# Predictions of a model fitted to DFT for real and hypothetical materials

[ML-r²SCAN] HfSi2Sn2Pd2Pt3 in C2/m: predicted band gap = 0.00 eV
[ML-r2SCAN, quasi-harmonic to first order] TaTiB2 in Cmcm: mean linear thermal expansion at 300 K by r2SCAN = 5.3 10⁻⁶/K
[ML-HSE] amorphous germanium-arsenic-sulfur (15 at.% Ge, 52 at.% As and 33 at.% S) (remark: a learned potential made the glass): predicted gap without tail states = 2.06 eV
[ML-r²SCAN] LaSr2F7 in P3m1: mean lattice thermal conductivity with one isotope of each element at 300 K by the Boltzmann equation in r2SCAN = 1.80 W/(m K)
[ML-HSE06+D3] orthorhombic SnCa2: predicted band gap = 0.39 eV
[ML-r²SCAN] BaCa19 in Cmmm, (100) surface: work function = 2.76 eV
[an ML model of a dielectric-dependent hybrid + spin-orbit coupling] La0.5Bi0.5InO3/CaTiO3 on a (001) GdScO3 substrate (remark: this method failed a lab check): electron barrier from the first layer into the second = -0.96 eV
[ML-r²SCAN] ScSbS3 in Pnma, (001) surface: surface energy = 0.13 J/m2
[ML-r²SCAN] Fe3W4B3 in P63mc, (21-30) surface: work function = 4.47 eV
[ML-r2SCAN with HSE06 band edges] VTaBa2S6 in C2/m, vanadium-site vacancy, in the growth that favours it most (remark: further charges may be stable): formation energy with Fermi level in mid gap = 1.43 eV
[ML-r²SCAN] NbRh contact to InGaP2(110): interface energy = 0.15 J/m²
[ML-r2SCAN+rVV10] La2MgSnO6 in P21/c: mean electron effective mass = 0.73 m_e
[ML-r²SCAN] SrB6 in Pm-3m, neutral strontium-site vacancy, Sr-rich: formation energy = 5.54 eV
[ML-HSE06 + spin-orbit coupling] In0.25Ga0.75As0.6875Sb0.3125/Zn0.9375Mg0.0625Te on InAs(110) (remark: this method failed a lab check): electron barrier from the first layer into the second = 1.42 eV
[ML-r2SCAN and r2SCAN+rVV10] WNa2O4 in Fddd: electronic permittivity = 2.64
[ML-r²SCAN] amorphous Si87Al13 oxynitride with 62% N (remark: a learned potential made the glass): static dielectric constant = 7.31